Surrogate-model predictions

crystal & symmetry & case & functional & migration barrier [eV] \\
\hline
SiC & P63mc, #186 & interstitial manganese diffusion, 4H, charge state +2 & ML-estimated r²SCAN & 2.91 \\